Approximate values: calculated results with some random noise added.

The approximate r2SCAN (VASP, relaxed) shift of the electron barrier for Se substituting for Si in plane 5 (site 8, 4 Si neighbors) at the a-Ti<sub>0.50</sub>Si<sub>0.50</sub>/Si interface, wide sample 1 is about -0.50 eV.
When an amorphous Ti<sub>0.50</sub>Si<sub>0.50</sub> contact on Si (sample 17) with C in place of the Si atom at site 10 in the film (adjacent to 6 Ti and 1 Si) is treated with approximate HSE06 + spin-orbit coupling, the shift of the electron barrier is about 0.0 eV.
For a system consisting of substitutional P on Ge site 3 of plane 4, with 1 Ge and 3 Si nearest neighbors, in sample 6 of an amorphous Ti<sub>0.50</sub>(Si,Ge)0.50 contact to Si<sub>0.5</sub>Ge<sub>0.5</sub>, the approximate HSE06 + spin-orbit coupling shift of the electron barrier is about -0.72 eV.
For Sn for Si in plane 3 (site 1, with 2 Ge and 2 Si as neighbours) at a contact of amorphous Ti0.50(Si,Ge)0.50 on Si0.5Ge0.5, sample 15, approximate r2SCAN (VASP, relaxed) gives the shift of the electron barrier as about 0.04 eV.
The approximate r2SCAN (VASP, relaxed) prediction for the shift of the electron barrier of the Al-for-Si substitution at plane 2, site 1 (4-fold coordinated by Si) in a-Ti<sub>0.50</sub>Si<sub>0.50</sub>-on-Si contact sample 14 is 0.26 eV.
Method: approximate HSE06 + spin-orbit coupling; property: shift of the electron barrier; structure: As substituting for Si in atomic layer 1 of the interface between amorphous Ti<sub>0.50</sub>Si<sub>0.50</sub> and Si (site 2, coordinated by 2 Ti and 2 Si, sample 10); value: about -0.16 eV.
